Estimates for ideal, clean interfaces

When dihafnium sulfide (0001) [P63/mmc] on a calcium molybdate (101) [I41/a] substrate is calculated with surrogate r²SCAN+rVV10 (remark: this method failed a lab check: work of separation), the work of separation is 2.28 J/m2.
We ran surrogate r²SCAN+rVV10 on lead telluride (100) [Fm-3m] on a magnesium ditelluride (100) [Pa-3] substrate and found that its work of separation is 0.34 J/m2.
When calcium (110) [Fm-3m] on a trivanadium silicide (110) [Pm-3n] substrate is calculated with surrogate r²SCAN+rVV10, the work of separation is 2.15 J/m2.
When Bi(0001) on SrMoO3(110) (cubic perovskite structure) is calculated with surrogate r²SCAN+rVV10 (remark: this method has passed no lab check, and failed one on pairs that react), the work of separation is 0.63 J/m2.